Within ML-r²SCAN, Mg and Lu on each other's sites in Lu2Mg2O5 (space group Pna21) (charge: 0) is found to have an energy to exchange two nearby atoms of 0.90 eV. GaF3 (space group R-3c) (temperature: 300) was studied in ML-r²SCAN, where its mean lattice thermal conductivity with one isotope of each element at 300 K by the Boltzmann equation in r2SCAN equals 12.6 W/(m K).